| crystal | symmetry | theory | result |
|---|---|---|---|
| P2SeS | R-3m | ML-r²SCAN | high-frequency dielectric constant ε∞ (r2SCAN) 7.2 |
| LiMg2Al2PTe4 | Cc | ML-r²SCAN | electronic dielectric constant 5.8 |
| BeSc2CO2 | P63mc | ML-HSE06 | electronic dielectric constant 6.5 |
| AgIn3Te5 | R3 | ML-r²SCAN | high-frequency dielectric constant ε∞ (r2SCAN) 9 |
| GaO(OH) | Cmc21 | ML-HSE06 | electronic dielectric constant 3.1 |
| B2As2O7F2 | C2 | ML-r²SCAN | electronic dielectric constant 2.6 |
| MgMo3O6 | Cm | ML-HSE06 | electronic dielectric constant 6.7 |
| CaZnF4 | Cmc21 | ML-r²SCAN | electronic dielectric constant 2.2 |
| Mg2LaCr3Se8 | R-3m | ML-HSE06 | electronic dielectric constant 7.3 |
| SrZrZnSb2BrF7 | P21/c | ML-HSE06 | electronic dielectric constant 4.4 |
| Tl2ZnIn2Fe2Te8 | I-42m | ML-r²SCAN and r²SCAN+rVV10 | electronic dielectric constant 11 |
| KBaPS4 | Pnma | ML-HSE06 | electronic dielectric constant 3.8 |
| Mg3RuI8 | P63mc | ML-r²SCAN | high-frequency dielectric constant ε∞ (r2SCAN) 4.6 |
| CdBeO2 | I-42d | ML-HSEsol | electronic dielectric constant 3.9 |
| Zn2NiSeO6 | C2/c | ML-HSE06 | electronic dielectric constant 4.0 |
| InSiAsO6 | P21/c | ML-r²SCAN | high-frequency dielectric constant ε∞ (r2SCAN) 3.7 |
| NaCoO2 | R-3m | ML-r²SCAN+U | electronic dielectric constant 5.0 |
| NaBi2PaS6 | R3 | ML-HSE06 | electronic dielectric constant 7.7 |
| KLaMo2O8 | P-3m1 | ML-HSE06 | electronic dielectric constant 2.8 |
| Ba2LaZn2TaO8 | P4/mmm | ML-r²SCAN | electronic dielectric constant 4.7 |
| Na3CuAg2As2 | C2/m | ML-r²SCAN | high-frequency dielectric constant ε∞ (r2SCAN) 11 |
| MgTa2Sn4Bi2O17 | Cm | ML-HSE06 | electronic dielectric constant 4.4 |
| Pr3Sm3Al2O12 | Cmc21 | ML-HSE06 | electronic dielectric constant 3.8 |
| BaSb2O3(AsO4)2 | R-3m | ML-HSE06 | electronic dielectric constant 3.0 |
| Gd3CuSiS7 | P63 | ML-r²SCAN and HSE06 | electronic dielectric constant 6.5 |
| Sr2P7Cl | P213 | ML-r²SCAN | high-frequency dielectric constant ε∞ (r2SCAN) 5.9 |
| Sm2SCl4 | C2/c | ML-r²SCAN | electronic dielectric constant 4.3 |
| Sr4SnAs4 | I41 | ML-r²SCAN and r²SCAN+rVV10 | electronic dielectric constant 9 |
| Cd2Cu3SnPo2O11 | P-4 | ML-HSE06, on the structure from r²SCAN+U | electronic dielectric constant 5.2 |
| Bi4As4O11Se | P-1 | ML-r²SCAN | high-frequency dielectric constant ε∞ (r2SCAN) 5.6 |
| KCdAlF6 | Pnma | ML-r²SCAN | high-frequency dielectric constant ε∞ (r2SCAN) 2.1 |
| C8H18N4O5 | C2 | ML-r²SCAN | high-frequency dielectric constant ε∞ (r2SCAN) 2.4 |